SrSi4O9 in C222, at 300 K by ML-r2SCAN → 100 × κC/(κP + κC) 20.6